Properties predicted by machine learning for known or invented materials:

We ran ML-r2SCAN meta-GGA on a (10-2)-oriented surface of scandium niobium oxide (ScNb3O9) (space group No. 4) (from the bulk band edges) and found that its ionization energy is 8.09 eV.
We ran ML-r2SCAN+rVV10 on TiAl(110)/MgPSe3(0001) (remark: this method failed a lab check) and found that its work of separation (WoS) is 1.75 J/m^2.
When thallium niobium oxide (TlNbO3) (space group No. 160) is calculated with ML-r2SCAN meta-GGA, the high-frequency dielectric constant is 6.51.
When tantalum palladium germanide (Ta4Pd7Ge6) (space group No. 229) is calculated with ML-r2SCAN meta-GGA, the bulk modulus is 184 GPa.
We ran ML-r2SCAN meta-GGA on As11Au36Sb4Zr5 (space group No. 160) and found that its bulk modulus is 109 GPa.
We ran ML-r2SCAN meta-GGA on neutral V(Ti) in TiPt2Ga4 intermetallic (space group No. 139) (Ti-rich) and found that its defect formation energy is 1.37 eV.
When a (111)-oriented surface of Ho2RhAu intermetallic (space group No. 225) is calculated with ML-r2SCAN meta-GGA, the surface formation energy is 1.24 J/m^2.
We ran ML-r2SCAN meta-GGA on the crystalline Re–amorphous HfO2 interface, with 4.5 interfacial O atoms per nm² (remark: a learned potential made the glass; this method failed a lab check) and found that its effective work function (EWF) is 4.57 eV.
We ran ML-r2SCAN meta-GGA on ScTi3Ni12 intermetallic (space group No. 187) and found that its bulk modulus is 200 GPa.
When Dy5Pr11O24 (space group P1) is calculated with ML-r2SCAN meta-GGA, the electron band mass is 0.61 m_0.
When β-Ga2O3/β-(Al0.75Ga0.25)2O3, coherently strained to (001)-oriented β-Ga2O3 is calculated with an ML model of a dielectric-dependent hybrid + spin-orbit coupling (remark: this method failed a lab check), the hole barrier from β-Ga2O3 into β-Al1.5Ga0.5O3 is 0.28 eV.
We ran ML-r2SCAN+U on sodium manganese tin oxide (Na4MnSnO6) (space group No. 1) and found that its hole effective mass mh* is 10.4 m_0.